formula & functional & remark & ε$_s$ \\
\hline
amorphous Si61Al19La11Y9 oxynitride with 41% N & ML-DFT (r2SCAN) & a learned potential made the glass & 10.5 \\
glassy La$_{0.95}$B$_{0.05}$O$_{1.5}$ & ML-DFT (r2SCAN) & a learned potential made the glass & 26.1 \\
amorphous Sb33Te65S2 & ML-DFT (r2SCAN) & a learned potential made the glass & 41.8 \\
glassy Hf$_{0.53}$Nb$_{0.26}$Ta$_{0.21}$O$_{2.235}$ & ML-DFT (r2SCAN) & a learned potential made the glass & 19.5 \\
glassy Hf$_{0.33}$Zr$_{0.33}$Ta$_{0.17}$Si$_{0.17}$O$_{2.085}$ & ML-DFT (r2SCAN) & a learned potential made the glass & 16.6 \\
glassy Si$_{0.57}$Hf$_{0.43}$O$_x$N$_y$ (N/(N+O) = 0.5) & ML-DFT (r2SCAN) & a learned potential made the glass & 12.8 \\
glassy Al$_{0.84}$La$_{0.16}$O$_{1.5}$ & ML-DFT (r2SCAN) & a learned potential made the glass & 11.3 \\
a-Ge–Ta–Ba–O (20.7 at.% Ge, 7.5 at.% Ta, 5.8 at.% Ba and 66 at.% O) & ML-DFT (r2SCAN) & a learned potential made the glass & 10.5 \\
glassy Si$_{0.54}$La$_{0.46}$O$_x$N$_y$ (N/(N+O) = 0.5) & ML-DFT (r2SCAN) & a learned potential made the glass & 17.5 \\
glassy Hf$_{0.68}$Y$_{0.21}$Mg$_{0.11}$O$_x$N$_y$ (N/(N+O) = 0.3) & ML-DFT (r2SCAN) & a learned potential made the glass & 21.2 \\
glassy Ag$_{31}$Ga$_6$Ge$_{25}$S$_{38}$ & ML-DFT (r2SCAN) & a learned potential made the glass & 20.7 \\
glassy Al$_{0.41}$Zn$_{0.37}$Si$_{0.22}$O$_{1.425}$ & ML-DFT (r2SCAN) & a learned potential made the glass & 8.5 \\